Estimates for ideal, clean interfaces

Sr₂TiO₄(001) (I4/mmm) with a ZrRu(110) (Pm3̄m) overlayer / ML-predicted r2SCAN+rVV10 (remark: this method failed a lab check: work of separation) / W_sep: 1.3 J/m²
Pt₃Si(101̄) (C2/m) with a HfB₂(101̄1) (P6/mmm) overlayer / ML-predicted r2SCAN+rVV10 / W_sep: 3.7 J/m²
LaCuOSe(101) (P4/nmm) with a ThTe(111) (Pm3̄m) overlayer / ML-predicted r2SCAN+rVV10 (remark: this method failed a lab check: work of separation) / W_sep: 1.5 J/m²
I41md NbAs(001) on Fm-3m Rb2O(111) / ML-predicted r2SCAN+rVV10 (remark: this method failed a lab check: work of separation) / W_sep: 0.5 J/m²
Fe(110)/BaWO₄(001) interface / ML-predicted r2SCAN+rVV10 (remark: this method failed a lab check: a work of adhesion's change between two substrates) / W_sep: 1.1 J/m²
I-42d CuInTe2(001) on Fm-3m NaF(100) / ML-predicted r2SCAN+rVV10 / W_sep: 0.1 J/m²
K₃P(0001) (P6₃/mmc) with a ZnSe(110) (F4̄3m) overlayer / ML-predicted r2SCAN+rVV10 / W_sep: 0.3 J/m²
YB₂(101̄1) (P6/mmm) with a HfB₂(0001) (P6/mmm) overlayer / ML-predicted r2SCAN+rVV10 / W_sep: 3.5 J/m²
NiSb₂(101) (Pnnm) with a TbAs(100) (Fm3̄m) overlayer / ML-predicted r2SCAN+rVV10 / W_sep: 0.9 J/m²
R-3c LaCuO3(01-12) on Fd-3m SrPd2(100) / ML-predicted r2SCAN+rVV10 / W_sep: 3.6 J/m²
HfTe₂(0001) (P3̄m1) with a V₂C(111) (Pbcn) overlayer / ML-predicted r2SCAN+rVV10 / W_sep: 1.6 J/m²
In(001) (I4/mmm) with a ZrTe(101̄0) (P6̄m2) overlayer / ML-predicted r2SCAN+rVV10 / W_sep: 0.5 J/m²
R-3m TlBiS2(0001) on Fm-3m Li2Te(111) / ML-predicted r2SCAN+rVV10 / W_sep: 0.2 J/m²
Co(0001) (P6₃/mmc) with a Ti₅Al₂C₃(0001) (R3̄m) overlayer / ML-predicted r2SCAN+rVV10 / W_sep: 5.1 J/m²
P21/m NbSe3(001) on P63/mmc CrSb(0001) / ML-predicted r2SCAN+rVV10 / W_sep: 1.7 J/m²
ZnS(110) (F4̄3m) with a Pa(110) (I4/mmm) overlayer / ML-predicted r2SCAN+rVV10 (remark: this method failed a lab check: work of separation) / W_sep: 2.1 J/m²
As₂O₅(101) (P2₁2₁2₁) with a Cu(111) (Fm3̄m) overlayer / ML-predicted r2SCAN+rVV10 (remark: this method failed a lab check: work of separation) / W_sep: 1.6 J/m²
Zr(0001) (P6₃/mmc) with a LaSn₃(111) (Pm3̄m) overlayer / ML-predicted r2SCAN+rVV10 / W_sep: 2.6 J/m²
YSF(0001) (P6₃/mmc) with a TaAs(103) (I4₁md) overlayer / ML-predicted r2SCAN+rVV10 (remark: this method failed a lab check: work of separation) / W_sep: 0.6 J/m²
RuIn₃(001) (P4₂/mnm) with a SrSe(100) (Fm3̄m) overlayer / ML-predicted r2SCAN+rVV10 / W_sep: 0.6 J/m²
BeO(101̄0) (P6₃mc) with a NdSe(100) (Fm3̄m) overlayer / ML-predicted r2SCAN+rVV10 (remark: this method failed a lab check: work of separation) / W_sep: 1.2 J/m²
GaSe(0001) (P6̄m2) with a Nb₃Au(111) (Pm3̄n) overlayer / ML-predicted r2SCAN+rVV10 (remark: this method failed a lab check: work of separation) / W_sep: 1.6 J/m²
CoGe(001) (C2/m) with a TaB₂(101̄1) (P6/mmm) overlayer / ML-predicted r2SCAN+rVV10 / W_sep: 3.5 J/m²
Cu(111)/NaCl(001) interface / ML-predicted r2SCAN+rVV10 (remark: this method failed a lab check: a work of adhesion's change between two substrates) / W_sep: 0.4 J/m²
CuTe(001) (Pmmn) with a NbIr₃(110) (Pm3̄m) overlayer / ML-predicted r2SCAN+rVV10 / W_sep: 2 J/m²
Cu₃Au(111)/KBr(110) interface / ML-predicted r2SCAN+rVV10 (remark: this method failed a lab check: a work of adhesion's change between two substrates) / W_sep: 0.5 J/m²
HfSi₂(021) (Cmcm) with an Au(111) (Fm3̄m) overlayer / ML-predicted r2SCAN+rVV10 / W_sep: 2.4 J/m²
NdZn(110) (Pm3̄m) with a TiRe(110) (Pm3̄m) overlayer / ML-predicted r2SCAN+rVV10 / W_sep: 3.4 J/m²
AgTcO₄(101) (I4₁/a) with a CuTe(001) (Pmmn) overlayer / ML-predicted r2SCAN+rVV10 (remark: this method failed a lab check: work of separation) / W_sep: 0.5 J/m²
BaNiO₃(101̄0) (P6₃/mmc) with a MoS₂(0001) (R3m) overlayer / ML-predicted r2SCAN+rVV10 / W_sep: 0.4 J/m²
P63/mmc Ru2B3(10-12) on Cmcm YGe(001) / ML-predicted r2SCAN+rVV10 / W_sep: 2.7 J/m²
YPt₃(111) (Pm3̄m) with a ScAl₃(100) (Pm3̄m) overlayer / ML-predicted r2SCAN+rVV10 / W_sep: 3.7 J/m²